Estimated by a model fitted to DFT

According to ML-predicted r2SCAN, lanthanum diffusing interstitially in zinc-blende cadmium telluride (F-43m) (singly positive) has a migration barrier of 1.1 eV.

At the surrogate HSE06 level, B on Hf's site next to interstitial Hf in monoclinic HfO2 (P21/c) (remark: shallow levels aren't counted) shows a transition level above valence band (+2/+1) of 3.7 eV.

According to ML-r2SCAN, germanium diffusing interstitially in zinc-blende aluminum arsenide (F-43m) (singly positive) has a migration barrier of 1.02 eV.

At the ML-predicted HSE06 level, an O_Sc-Sr_Sc pair in C-type scandium oxide (remark: shallow levels aren't counted) shows a transition level above valence band (-1/-2) of 3.19 eV.

According to estimated HSE06, a Ti_Si-Zn_Si pair in β-silicon nitride (remark: shallow levels aren't counted) has a transition level above valence band (0/-1) of 0.8 eV.

At the surrogate HSE06 level, an As_O-Sc_Sn pair in romarchite (tin monoxide) shows a binding energy (positive if they attract) (As_O(-1) + Sc_Sn(+1) → As_O–Sc_Sn(0)) of 0.56 eV.

According to ML-HSE06, a B_Ge-Be_i pair in zinc-blende SiGe (an ordered alloy) has a binding energy (positive if they attract) (B_Ge(-1) + Be_i(0) → B_Ge–Be_i(-1)) of 0.32 eV.

According to ML-estimated HSE06, a Hf_W-O_Se pair in 2H-tungsten diselenide (remark: shallow levels aren't counted) has a transition level above valence band (0/-1) of 0.21 eV.

At the surrogate HSE06 level, Re migration by the interstitial mechanism in Al2O3 (R-3c) (corundum, charge +1) shows a migration barrier of 3.6 eV.

According to ML-estimated HSE06, a Cu_i-F_i pair in hexagonal boron nitride has a binding energy (positive if they attract) (between neutral defects) of 5.08 eV.

At the surrogate r2SCAN level, vacancy-mediated arsenic diffusion on the carbon sublattice in 3C-silicon carbide (F-43m) (doubly positive) shows a migration barrier of 6.4 eV.

According to ML-estimated HSE06, a C_N-F_i pair in wurtzite gallium nitride (P63mc) (remark: shallow levels aren't counted) has a transition level above valence band (0/-1) of 1.82 eV.